ScB2(10-11)/Ta3N5(001) stack | ML-r2SCAN+rVV10 with HSE06 band edges (remark: this method failed a lab check) | ΦBn 0.06 eV
Au(110)/GeS2(001) stack | ML-r2SCAN+rVV10 with HSE06 band edges (remark: this method failed a lab check) | ΦBn 1.03 eV
NbSb2(20-1)/hexagonal GaN(11-20) stack | ML-r2SCAN+rVV10 with HSE06 band edges (remark: this method failed a lab check) | ΦBn 1.10 eV
P63/mmc Ti2InN(0001) on Cmc21 Si2N2O(110), fit 2 | ML-r2SCAN+rVV10 with HSE06 band edges (remark: this method failed a lab check) | ΦBn 3.15 eV
AuSn4(110)/LaN(100) stack | ML-r2SCAN+rVV10 with HSE06 band edges (remark: this method failed a lab check) | ΦBn -0.42 eV
Au(111)/InGaSb2(100) [zincblende (110)] stack | ML-r2SCAN+rVV10 with HSE06 band edges (remark: this method failed a lab check) | ΦBn -0.01 eV
InTe(100)/BeTe(100) stack | ML-r2SCAN+rVV10 with HSE06 band edges (remark: this method failed a lab check) | ΦBn 1.95 eV
Cr3C2(001)/BiInO3(110) stack | ML-r2SCAN+rVV10 with HSE06 band edges (remark: this method failed a lab check) | ΦBn 1.54 eV
Cr3C2(001)/AlP(110) stack | ML-r2SCAN+rVV10 with HSE06 band edges (remark: this method failed a lab check) | ΦBn 0.53 eV
YH2(110)/NaH(100) stack | ML-r2SCAN+rVV10 with HSE06 band edges (remark: this method failed a lab check) | ΦBn 1.17 eV
Dy(10-10)/hexagonal CuAlO2(10-10) stack | ML-r2SCAN+rVV10 with HSE06 band edges (remark: this method failed a lab check; 4f levels left out) | ΦBn 1.17 eV
Zr5Si3(0001)/AgAuF4(101) stack | ML-r2SCAN+rVV10 with HSE06 band edges (remark: this method failed a lab check) | ΦBn 0.83 eV